Estimates for ideal, clean interfaces

P21/m TiS3(10-1) on R-3m CuInO2(11-20) by estimated r2SCAN+rVV10 → work of separation 0.66 J/m²
tetragonal FePt(001)/hexagonal Hf5Si3(0001) by estimated r2SCAN+rVV10 → work of separation 4.45 J/m²
tetragonal AgAlS2(101)/cubic GaP(110) by estimated r2SCAN+rVV10 → work of separation 0.68 J/m²
cementite-type Cr3C(011)/tetragonal TaAs(103) by estimated r2SCAN+rVV10 → work of separation 3.57 J/m²
trigonal La2O2S(0001)/trigonal SrZn2P2(0001) by estimated r2SCAN+rVV10 → work of separation 1.6 J/m²
CsCl-type TbZn(100)/cubic HfC(100) by estimated r2SCAN+rVV10 → work of separation 2.49 J/m²
rutile RuO2(101)/cubic Ba3SnO(100) by estimated r2SCAN+rVV10 → work of separation 2.23 J/m²
cubic HfB12(100)/CrB-type TaB(010) by estimated r2SCAN+rVV10 → work of separation 5.21 J/m²
Al(001) on PbWO4(001) (scheelite structure) by estimated r2SCAN+rVV10 (remark: this method failed a lab check: a work of adhesion's change between two substrates) → work of separation 0.93 J/m²
Immm Na2PtO2(010) on P42/mnm MgF2(100) by estimated r2SCAN+rVV10 → work of separation 0.98 J/m²
β-Mo2N(101)/hexagonal NbAu2(10-11) by estimated r2SCAN+rVV10 → work of separation 4.08 J/m²
GaSe(0001) [P63/mmc]/phase III KNO3(11-20) by estimated r2SCAN+rVV10 → work of separation 0.19 J/m²